Estimates for ideal, clean interfaces

{"compound": "hexagonal Ru(10-10)/tetragonal NbAs(001) junction", "method": "ML-predicted r2SCAN+rVV10", "work of separation [J/m²]": 5.3}
{"compound": "I4/mcm TiSb2(112) on C2/c Ta2O5(100)", "method": "ML-predicted r2SCAN+rVV10", "remark": "this method failed a lab check: work of separation", "work of separation [J/m²]": 1.2}
{"compound": "I4/mcm CoSn2(101) on Fddd TiGe2(111)", "method": "ML-predicted r2SCAN+rVV10", "work of separation [J/m²]": 1.8}
{"compound": "tetragonal CrO2(100)/Cu3Au-type NbIr3(100) junction", "method": "ML-predicted r2SCAN+rVV10", "work of separation [J/m²]": 2.9}
{"compound": "Pnma Pd3B(001) on Im-3m K(110)", "method": "ML-predicted r2SCAN+rVV10", "work of separation [J/m²]": 1.5}
{"compound": "Pm-3m HoHg(110) on P4/mmm K2PdCl4(001)", "method": "ML-predicted r2SCAN+rVV10", "remark": "this method failed a lab check: work of separation", "work of separation [J/m²]": 1.6}
{"compound": "cubic TiRu(110)/orthorhombic YAlO3(001) junction", "method": "ML-predicted r2SCAN+rVV10", "remark": "this method failed a lab check: work of separation", "work of separation [J/m²]": 2.5}
{"compound": "P-1 Ca2V2O7(100) on P2/c ScTaO4(010)", "method": "ML-predicted r2SCAN+rVV10", "work of separation [J/m²]": 1.3}
{"compound": "cubic LaNi2(111)/trigonal SrSb2O6(11-20) junction", "method": "ML-predicted r2SCAN+rVV10", "remark": "this method failed a lab check: work of separation", "work of separation [J/m²]": 3}
{"compound": "A15 Cr3Si(111)/hexagonal K3Sb(0001) junction", "method": "ML-predicted r2SCAN+rVV10", "remark": "this method failed a lab check: work of separation", "work of separation [J/m²]": 1.4}
{"compound": "tetragonal Nb5Si3(110)/hexagonal LiPd(10-10) junction", "method": "ML-predicted r2SCAN+rVV10", "work of separation [J/m²]": 3.5}
{"compound": "film of Pt(001) on BN(110) (zinc blende structure)", "method": "ML-predicted r2SCAN+rVV10", "remark": "this method failed its lab check", "work of separation [J/m²]": 1.8}
{"compound": "monoclinic Ba3P14(010)/orthorhombic GdScO3(100) junction", "method": "ML-predicted r2SCAN+rVV10", "work of separation [J/m²]": 0.7}
{"compound": "AlB2-type YbSi2(11-20)/CuAu-I-type MnPt(110) junction", "method": "ML-predicted r2SCAN+rVV10", "work of separation [J/m²]": 2.8}
{"compound": "CaFe2O4-type SrY2O4(001)/cubic CaF2(111) junction", "method": "ML-predicted r2SCAN+rVV10", "work of separation [J/m²]": 1}
{"compound": "film of Pb(001) on C-terminated Ti3AlC(001) (antiperovskite type)", "method": "ML-predicted r2SCAN+rVV10", "remark": "this method has passed no lab check, and failed one on pairs that react", "work of separation [J/m²]": 1.6}
{"compound": "cubic CdSe(111)A/corundum-type Mg4Nb2O9(0001) junction", "method": "ML-predicted r2SCAN+rVV10", "work of separation [J/m²]": 0.7}
{"compound": "NaCl-type HoS(100)/hexagonal Nb4AlC3(0001) junction", "method": "ML-predicted r2SCAN+rVV10", "work of separation [J/m²]": 2.2}
{"compound": "CsCl-type TiRe(111)/trigonal CaMg2As2(0001) junction", "method": "ML-predicted r2SCAN+rVV10", "remark": "this method failed a lab check: work of separation", "work of separation [J/m²]": 3}
{"compound": "film of La(001) on OsB2(110) (ruthenium diboride type)", "method": "ML-predicted r2SCAN+rVV10", "remark": "this method has passed no lab check, and failed one on pairs that react", "work of separation [J/m²]": 2.9}
{"compound": "trigonal MgI2(01-11)/rhombohedral NaHoS2(10-14) junction", "method": "ML-predicted r2SCAN+rVV10", "work of separation [J/m²]": 0.4}
{"compound": "hexagonal Tm(0001)/cubic RhSi(110) junction", "method": "ML-predicted r2SCAN+rVV10", "work of separation [J/m²]": 3.7}
{"compound": "orthorhombic Ru5Si3(010)/L12 TmIn3(100) junction", "method": "ML-predicted r2SCAN+rVV10", "work of separation [J/m²]": 3.1}
{"compound": "tetragonal Mo5Si3(101)/tetragonal Hf2Ge(112) junction", "method": "ML-predicted r2SCAN+rVV10", "work of separation [J/m²]": 4.2}